MnSb [P63/mmc], (10-11) surface plane / ML-r2SCAN / work function: 4.07 eV
BeCo2GeN4 [Pmn21], temperature: 300 / ML-r2SCAN / mean lattice thermal conductivity with one isotope of each element at 300 K by the Boltzmann equation in r2SCAN: 55 W/(m K)
Pd(001)/Zr-terminated aluminium diboride-type ZrB2(0001) interface / ML-r2SCAN+rVV10 (remark: this method failed a lab check) / work of separation: 5.61 J/m²
1L BiOI supported on ZrSiSe / ML-r2SCAN+rVV10 with HSE06 band edges (remark: this method failed a lab check) / electron barrier: 0.11 eV
Zr8InBi2Te10As2 [C2/m] / ML-r2SCAN / plasma frequency: 2.16 eV
Co2ZnPt3 [Cmmm], (010) surface plane / ML-r2SCAN / work function: 4.72 eV
MnCo3 [P63/mmc], (10-10) surface plane / ML-r2SCAN / surface energy: 2.01 J/m²
KNa3GeTa2TeO12 [C2/m] / ML-PBEsol / bulk modulus: 139 GPa